# Properties predicted by machine learning for possibly hypothetical materials

formula	symmetry	case	theory	remark	IP [eV]
PAsS3	Pnma	(210) surface, from the bulk band edges	ML-r2SCAN+rVV10	-	5.75
AgZnPO4	P-1	(001) surface, from the bulk band edges	ML-r2SCAN+U	-	6.71
ZrSr4N4	P-1	(2-21) face, from the bulk band edges	ML-HSE06	-	2.38
YSbTeS2	Pc	(010) face, from the bulk band edges	ML-r2SCAN+rVV10	-	5.33
Cs2Tl3Cl5	C2/m	(11-1) surface, from the bulk band edges	ML-HSE06	-	5.81
Ta3ScN6	P21/m	(10-1) face, from the bulk band edges	ML-HSE06	-	5.76
Ta2Pm2Cs12S3Br22	C2/c	(111) face, from the bulk band edges	ML-HSE06	4f levels left out	5.67
Tl2TeO3 (thallium tellurite)	P-3	(2-1-11) face, from the bulk band edges	ML-HSE06	-	5.48